| formula | symmetry | system | method | remark | transition level above valence band (0/-1) [eV] |
|---|---|---|---|---|---|
| K4HgP2 | #166 | K vacancy (V_K) | ML-HSE06 | further charges may be stable | 0.54 |
| SrTe | Fm-3m | Te vacancy | ML-r2SCAN with HSE06 band edges | further charges may be stable | 2.78 |
| Mn3TeS2 | #72 | S vacancy (V_S) | ML-HSE06 | further charges may be stable | 1.98 |
| Na2HgO2 | #139 | Li dopant on a Hg site (Li_Hg) | ML-r2SCAN with HSE06 band edges | further charges may be stable | 1.52 |
| CdSiSb2 | #122 | P dopant on a Si site (P_Si) | ML-HSE06 | further charges may be stable | 0.84 |
| DySeF | #166 | Se vacancy (V_Se) | ML-r2SCAN with HSE06 band edges | further charges may be stable; 4f levels left out | 2.95 |
| Ga3AlSb4 | P-43m | Mg on Al's site | ML-r2SCAN+rVV10 with HSE06 band edges | further charges may be stable | 0.01 |
| LiAsF6 | R-3 | Se on F's site | ML-DD-RSH-CAM | further charges may be stable | 8.98 |